Machine-learning estimates for real and hypothetical materials (not simulated directly):

compound	symmetry	system	method	E_vac − EF [eV]
ZrTa₂N₄(100) surface	Cmcm	-	ML-r2SCAN	3.67
Sc₄Ru₃Ga(211) surface	Im3̄m	-	ML-PBEsol	3.58
Ti10BSb6	P-31m	(21-30) surface	ML-r2SCAN+rVV10	4.25
Y₃MgSc₃S₈(011̄5) surface	R3̄m	-	ML-r2SCAN+rVV10	2.83
HoNiSb₂(001) surface	Cmcm	-	ML-r2SCAN	4.28
Zn3Al2Si3	P-1	(10-2) surface	ML-r2SCAN	4.36
YZr₃N₄(101̄0) surface	P6₃mc	-	ML-r2SCAN	2.70
Hf₂GeB₂(101̄0) surface	P6₃/mmc	-	ML-r2SCAN	3.87
ordered SnTe₀.₂Se₀.₈(110) surface	C2/m	-	ML-r2SCAN+rVV10	4.07
FeRh(111) surface	Pmma	-	ML-r2SCAN	4.50
ZrCuSi(101) surface	Pnma	-	ML-r2SCAN	4.01
RhCu(101̄0) surface	P6₃/mmc	-	ML-r2SCAN	4.92
MnPdAuZn(100) surface	I4̄m2	-	ML-r2SCAN	4.44
Sc₂GeSe(101̄0) surface	P6₃/mmc	-	ML-r2SCAN	4.21
ordered Sc₃Hf₀.₅Zr₁.₅(100) surface	P2₁/m	-	ML-r2SCAN	3.15
Hf₁₄In₇Co₃Ir₆(110) surface	P4/mmm	-	ML-r2SCAN	4.15